Estimates for ideal, clean interfaces

RuAl(110)/Mo₃B₂(201) by surrogate r²SCAN+rVV10 → work of separation 5.2 J/m²
HfC(100)/Sc₄C₃(100) by surrogate r²SCAN+rVV10 (remark: this method failed a lab check: work of separation) → work of separation 2.3 J/m²
Ta₂C(0001)/ErMg(100) by surrogate r²SCAN+rVV10 → work of separation 3.1 J/m²
C2/m TaSb2(20-1) on Fm-3m NdSe(100) by surrogate r²SCAN+rVV10 → work of separation 1.4 J/m²
TiSi₂(010) (Cmcm)/KLaO₂(101̄4) by surrogate r²SCAN+rVV10 (remark: this method failed a lab check: work of separation) → work of separation 1 J/m²
P63/mmc V2AlC(0001) on Pm-3m NbO(100) by surrogate r²SCAN+rVV10 → work of separation 4.4 J/m²
Ag₃PO₄(100)/Pb₂ZrTiO₆(110) [perovskite (100)] by surrogate r²SCAN+rVV10 → work of separation 1.5 J/m²
V₃Si(100)/BaNiF₆(112̄0) by surrogate r²SCAN+rVV10 (remark: this method failed a lab check: work of separation) → work of separation 3.6 J/m²
P-6m2 MoC(10-10) on Cmcm YGe3(010) by surrogate r²SCAN+rVV10 → work of separation 3.8 J/m²
Yb(100)/HfMo₂(100) by surrogate r²SCAN+rVV10 → work of separation 2.7 J/m²
ZrRu(110)/cubic CdS(100) by surrogate r²SCAN+rVV10 (remark: this method failed a lab check: work of separation) → work of separation 2.5 J/m²
Imm2 SrSi6N8(010) on R-3c AlF3(01-12) by surrogate r²SCAN+rVV10 → work of separation 1.6 J/m²
LaSb(100)/Dy(101̄1) by surrogate r²SCAN+rVV10 → work of separation 1.5 J/m²
AgScO₂(011̄2)/KZnF₃(100) by surrogate r²SCAN+rVV10 → work of separation 1 J/m²
Y₃Ge₄(001)/ScGe(111) by surrogate r²SCAN+rVV10 → work of separation 1.6 J/m²
TiAl(101)/NbTe₄(100) by surrogate r²SCAN+rVV10 → work of separation 1.3 J/m²